Estimated by a model fitted to DFT

Crystal, Symmetry, Case, Functional, Remark, Result
4H-SiC, -, complex of beryllium at a carbon site and ruthenium substituting for silicon, ML-estimated HSE06, shallow levels aren't counted, +1/0 charge-state transition energy above the VBM 0.63 eV
monoclinic HfO2, -, F atom at an interstitial site next to interstitial N, ML-estimated HSE06, -, binding energy of the pair in charge state -2 0.18 eV
Al2O3, C2/m, "As migration by the vacancy mechanism, θ-phase, on O's site, paired with a vacancy of O, charge +1", ML-estimated r2SCAN, -, rate-limiting migration barrier 2.68 eV